All results below come from a machine-learned surrogate that estimates what the named method would give; none is a calculation or measurement. Some random noise has been added.

Entry for the Pd interstitial at the interface of CoSi2 (fluorite type) on Si (110) (remark: an idealized interface): ML-predicted DFT-r2SCAN segregation energy (minimum dopant energy over interface sites minus its energy within the semiconductor) = -1.57 eV.
When Bi (0001) in contact with Ta2C (01-12) across an interface containing Cl at an areal density of 2.9 nm^-2 (remark: this method has passed no lab check, and failed one on pairs that react) is treated with ML-predicted r2SCAN+rVV10, the relaxed work of adhesion is 1.0 J m⁻².
The ML-predicted DFT-HSE06 value of the E_b (> 0 is attractive) for neutral pair from neutral constituents for a manganese–iron defect pair (Mn_Si–Fe_Si) in diamond cubic elemental silicon (Fd-3m) is 1.7 eV.
As for an extra Co atom between lattice sites sitting between the ScNi2Ga film and the Si (001) surface (remark: an idealized interface), the interface segregation energy with ML-predicted DFT-r2SCAN comes out at about -1.73 eV.
For a defect pair in 1L-WS2 with one Cu atom adsorbed on the sheet next to one H atom in place of a host S atom, the neutral complex binding energy at the ML-predicted DFT-HSE06 level of theory is 1.6 eV.
The short answer is that the ML-predicted DFT-r2SCAN impurity-modified work of separation for an overlayer of Al (111) on B-terminated AlB2 (0001) with Cl at a coverage of 0.62 ML at the buried interface (remark: not checked against measurements) is 0.51 J m⁻².
If you need the neutral complex binding energy for substitutional Ga on the Mo site and an added C atom on top of the layer on neighbouring sites in 1L-MoS2, ML-predicted DFT-HSE06 gives 2.2 eV.
The predicted interface segregation energy for the As_Si substitutional defect at the interface of Cr (bcc) on Si (111) (remark: an idealized interface), using ML-predicted DFT-r2SCAN, is -0.94 eV.
Here the binding energy E$_b$ (positive if bound) for neutral defects for a vacancy of N next to Na on Al's site in wurtzite AlN (P63mc) is given by ML-predicted DFT-HSE06 as about 5.9 eV.
The ML-predicted DFT-HSE06 binding energy for neutral defects (positive = bound) for the Ga vacancy adjacent to Ti at the Ga position in 3C-gallium phosphide is 2.2 eV.
The separation energy per unit area (after relaxation, impurity kept on the side that minimizes the energy) that ML-predicted DFT-r2SCAN assigns to In (101)/Hf-terminated HfB2 (0001) with N at a dose of 9.2e14 cm^-2 between film and substrate (remark: not checked against measurements) is 0.9 J m⁻².
The predicted total vacancy-dopant binding energy for a monovacancy with two Zn and one Si substituted in its first shell in diamond-cubic Ge (Fd-3m) (remark: all defects neutral), using ML-predicted DFT-HSE06, is about 2.2 eV.
Within ML-predicted DFT-r2SCAN, the best-site segregation energy (interface minus semiconductor interior) for the Ag3Sn/Si (001) heterointerface hosting substitutional B (remark: an idealized interface) comes to -0.3 eV.
With the ML-predicted DFT-HSE06 functional, the binding energy (positive if bound) for neutral defects for a complex of N incorporated on the C sublattice and the Co interstitial in 4H-carborundum (P63mc, hexagonal) works out to 1.2 eV.
What does ML-predicted DFT-HSE06 give for the binding energy (positive if they attract) (between neutral defects) of an antimony–bromine defect pair (SbS–BrS) in 2H-molybdenum disulfide (P6₃/mmc)? about 0.7 eV.
The binding energy E$_{b}$ for neutral pair from neutral constituents (positive if bound) for the (As$_\text{Ca}$ + Al$_\text{Ca}$) complex in fluorite calcium fluoride, according to ML-predicted DFT-HSE06, is 1.0 eV.
Modelling one Se atom in place of a host Ge atom at the Ge (001) face beneath a layer of Nb5Si3 (relaxed from COD 1528784) (remark: an idealized interface) with ML-predicted DFT-r2SCAN, one finds that the segregation energy (best interface site versus semiconductor bulk, negative values favour pile-up) is -2.5 eV.
Note on the Ru (0001)/MgO (110) junction incorporating 9.6 atoms/nm² of Al (remark: this method failed a lab check: a work of adhesion's change between two substrates): work of adhesion (energy per area to part the interface into relaxed surfaces, leaving the impurity where the energy is lower) with ML-predicted r2SCAN+rVV10 is about 2.7 J m⁻².
